Q: What does ML-r2SCAN meta-GGA give for the KEuRaO3 (11-1) surface (Cm) (from the bulk band edges)?
A: The E_vac − E_VBM is 2.7 eV.

Q: What does ML-HSE06 hybrid DFT give for the Ti2Pd2GaBi (301) surface (I-42d) (from the bulk band edges)?
A: The E_vac − E_VBM is 4.4 eV.

Task: estimate the ML-HSE06 hybrid DFT result for the (110) surface of PtZrO4 (I41md) (from the bulk band edges).
Answer: E_vac − E_VBM 8.0 eV

Q: What does ML-HSE06 hybrid DFT give for the BeGeN2 (110) surface (I-42d) (from the bulk band edges)?
A: The E_vac − E_VBM is 7.0 eV.

Q: What does ML-r2SCAN meta-GGA give for the SrZrAsN (11-26) surface (R-3m) (from the bulk band edges)?
A: The E_vac − E_VBM is 3.3 eV.

Q: What does ML-r2SCAN+rVV10 give for the Tl2Si4O9 (10-10) surface (P63/m) (from the bulk band edges)?
A: The E_vac − E_VBM is 6.2 eV.

Q: What does ML-HSE06 hybrid DFT give for the CsKMg2H2F4 (130) surface (Pmmm) (from the bulk band edges)?
A: The E_vac − E_VBM is 5.8 eV.

Task: estimate the ML-r2SCAN meta-GGA result for the (111) surface of Ag3SnF7 (Cm) (from the bulk band edges).
Answer: E_vac − E_VBM 6.9 eV

Q: What does ML-HSE06 hybrid DFT give for the PbMnTe2 (0001) surface (R-3m) (from the bulk band edges)?
A: The E_vac − E_VBM is 3.8 eV.

Task: estimate the ML-r2SCAN meta-GGA result for the BaVReO7 (10-2) surface (P21) (from the bulk band edges).
Answer: E_vac − E_VBM 8.0 eV

Task: estimate the ML-HSE06 hybrid DFT result for the La2Mn2O3S2 (103) surface (I4/mmm) (from the bulk band edges).
Answer: E_vac − E_VBM 4.6 eV

Task: estimate the ML-r2SCAN meta-GGA result for the InCrNbO7 (11-21) surface (P-3) (from the bulk band edges).
Answer: E_vac − E_VBM 8.4 eV

Task: estimate the ML-HSE06 hybrid DFT result for the (010) surface of InSi3N5 (Pna21) (from the bulk band edges).
Answer: E_vac − E_VBM 6.7 eV

Task: estimate the ML-r2SCAN+rVV10 result for the Mg2CdZn2S5 (010) surface (Cm) (from the bulk band edges).
Answer: E_vac − E_VBM 6.4 eV

Task: estimate the ML-r2SCAN meta-GGA result for the (100) surface of CrO3 (P-421m) (from the bulk band edges).
Answer: E_vac − E_VBM 8.6 eV

Task: estimate the ML-HSE06 hybrid DFT result for the (01-15) surface of TlTbSe2 (R-3m) (from the bulk band edges) (remark: 4f levels left out).
Answer: E_vac − E_VBM 4.4 eV

Task: estimate the ML-r2SCAN meta-GGA result for the RuAlSi2P5 (001) surface (P1) (from the bulk band edges).
Answer: E_vac − E_VBM 5.5 eV

Q: What does ML-r2SCAN meta-GGA give for the LiSrOF (0001) surface (P-3) (from the bulk band edges)?
A: The E_vac − E_VBM is 4.9 eV.

Task: estimate the ML-r2SCAN meta-GGA result for the (01-1) surface of Sc2Zr5O13 (P-1) (from the bulk band edges).
Answer: E_vac − E_VBM 7.0 eV

Task: estimate the ML-HSE06 hybrid DFT result for the ZnTi4N6 (210) surface (Pnma) (from the bulk band edges).
Answer: E_vac − E_VBM 5.4 eV

Q: What does ML-r2SCAN meta-GGA give for the C12H16FNO4 (001) surface (P-1) (from the bulk band edges)?
A: The E_vac − E_VBM is 5.6 eV.

Q: What does ML-r2SCAN+rVV10 give for the Ru(ZrH)2At·2H2O (010) surface (C2/c) (from the bulk band edges)?
A: The E_vac − E_VBM is 4.2 eV.

Task: estimate the ML-HSE06 hybrid DFT result for the MgMoO4 (010) surface (P2/c) (from the bulk band edges).
Answer: E_vac − E_VBM 7.9 eV

Q: What does ML-HSE06 hybrid DFT give for the (10-14) facet of carlinite (Tl2S) (from the bulk band edges)?
A: The E_vac − E_VBM is 4.4 eV.